Crystal	Symmetry	Case	Method	Result
HfZrTi4O12	C2/m	-	ML-r2SCAN meta-GGA	mean lattice thermal conductivity with one isotope of each element at 300 K by the Boltzmann equation in r2SCAN 3 W/(m K)
Rb₄CaGaGeF₁₃	Imma	-	ML-r2SCAN meta-GGA	mean lattice thermal conductivity with one isotope of each element at 300 K by the Boltzmann equation in r2SCAN 0.8 W/(m K)
KZr₂TlSiSeS₈	P1̄	at 300 K	ML-r2SCAN meta-GGA	isotopically pure lattice thermal conductivity 0.5 W/(m K)
MgCdS₂	R3m	at 300 K	ML-r²SCAN+rVV10	isotopically pure lattice thermal conductivity 12 W/(m K)